Machine-learning estimates for materials that may not exist:

ML-HSE06 predicts that Pt(Cd) in wurtz-stannite Ag₂CdGeS₄ (remark: further charges may be stable) has a transition level above valence band (+1/0) of 0.28 eV.
ML-HSE06 predicts that C₁₂H₂₀Cl₂ORuS [P1̄, #2] has a predicted band gap of 3.87 eV.
ML-r2SCAN predicts that the (001) surface plane of BaSiO₃ (barium metasilicate) [P1̄, #2] has an ionization energy of 5.25 eV.
ML-r2SCAN gives a (112̄2)-oriented Fe3 Si2 Y1 surface [P6/mmm, #191] a work function of 3.89 eV.
ML-HSE06, on the structure from r²SCAN+U gives Ba1 Nd1 Ni1 O6 Ta1 [P2₁, #4] an electronic permittivity of 4.37.
ML-HSE06 predicts that the (010) surface of KUTaO6 [Imma] (from the bulk band edges) has an ionization energy of 6.78 eV.
an ML model of a learned potential predicts that amorphous Mg51As49 oxynitride with 10% N has a density of 3.60 g/cm³.
ML-r2SCAN predicts that the (011) surface of Lu4V3Ni3Ag3O17 [Pnma] has a surface energy of 1.08 J/m².
ML-r²SCAN+rVV10 gives Bi1 O4 [C2/m, #12] a bulk modulus of 29.1 GPa.
ML-r²SCAN+rVV10 gives melt-quenched amorphous silicon magnesium aluminum oxide (Si₀.₇₅Mg₀.₂Al₀.₀₅O₁.₇₇₅) (remark: a learned potential made the glass) a density of 2.42 g/cm³.
ML-r2SCAN predicts that a (110)-oriented Au1 Bi1 Zn2 surface [Fm3̄m, #225] has a surface energy of 0.28 J/m².
ML-r²SCAN+rVV10 predicts that CaO₂(001) on Zr₂InN(0001) (remark: this method failed a lab check) has a work of separation of 6.67 J/m².
ML-r2SCAN predicts that Ge5 Sc3 [Fdd2, #43] has a phonon-limited resistivity at 300 K of 74 μΩ cm.
ML-r²SCAN+rVV10 with HSE06 band edges gives the NiSi(001)/LuVO₄(100) interface (remark: this method failed a lab check) an electron barrier of 0.38 eV.
ML-r2SCAN predicts that Si(001) covered by AuCu₃ has an interface energy of 0.76 J/m².
ML-HSE06 gives amorphous Si44Sc26Al22Ti8 oxide (remark: a learned potential made the glass) a predicted gap with tail states of 4.81 eV.
ML-r²SCAN+rVV10 with HSE06 band edges predicts that Se(Ge) in Ge1 Se3 Si1 [P2₁/c, #14] (optimal growth conditions for forming the defect) (remark: further charges may be stable) has a formation energy with Fermi level in mid gap of 1.60 eV.
ML-r2SCAN predicts that Sc in W at 850 K has a free energy of segregation to grain boundaries of -0.69 eV.
ML-r²SCAN+U+rVV10 predicts that Li2CrCl4 [C2/m] has a shear modulus of 13.8 GPa.
ML-r2SCAN gives a (100)-oriented B4 Ce1 Co1 surface [Pnma, #62] a surface energy of 2.47 J/m².
ML-r2SCAN predicts that In5 Zr3 [P4/mmm, #123] has a bulk modulus of 87 GPa.
ML-r²SCAN with HSE06 band edges predicts that 3C-SiC(001) covered by Ti₂Ga₃ (remark: this method failed a lab check) has an electron barrier of 0.36 eV.
ML-r²SCAN with HSE06 band edges gives O-terminated diamond(001) covered by ScIr (remark: this method failed a lab check) an electron barrier of 4.08 eV.
ML-r²SCAN with hybrid band edges gives an a-Eu₀.₇La₀.₃O₁.₂₉N₀.₁₄/GaN gate stack (remark: a learned potential made the glass; this method failed a lab check) an electron barrier of 1.11 eV.